Estimates, from a fitted model

Columns: ML-estimated Young modulus [GPa]; ML-estimated bulk modulus [GPa]
C5 Cr1 Hf1 Nb1 Pt1 Ti1 = 320 255
Nb$_{0.486}$Ti$_{0.054}$Fe$_{0.3}$Sn$_{0.16}$ = 210 184
Hf$_{0.59}$Nb$_{0.41}$B$_2$ [#191] = 555 264
Fe7 P6 = 320 183
Ti$_{0.7}$Ga$_{0.3}$ = 160 119
Tb$_2$GdSi$_{0.35}$Ge$_{1.65}$ = 110 71
Mn$_{0.87}$Co$_{0.13}$NiGe = 160 125
Ti$_{0.64}$Nb$_{0.36}$C = 500 262
Pt$_2$MnSi$_{0.81}$Al$_{0.19}$ = 160 200
Li1 Mn1 O6 P1 Si1 = 140 106
TiMn1.9Nb0.1 = 210 139
Dy3Nb0.8Ta0.2O7 = 200 142
Sr4HfN4 = 90 79
Cu1 Ge1 Sm1 = 120 87
Ba$_{0.92}$Ni$_4$Sb$_{3.21}$Sn$_{8.79}$ = 110 83
Eu$_{0.54}$Co$_{3.9}$Mn$_{0.1}$Sb$_{12}$ = 130 90
Ca1 Co2 O3 = 140 116
Ta$_{0.33}$Fe$_{0.3317}$Co$_{0.0034}$Al$_{0.335}$ = 250 196
F1 Pd1 [#221] = 66 93
Mn2 N1 W3 = 340 296
Fe4 O12 Ta1 Ti1 V1 = 190 190
Sr4Li3Lu3Si5 = 80 49.0
Pd2 Zr1 = 110 151
Ba1 Co2 Gd5 O16 Sm3 = 180 147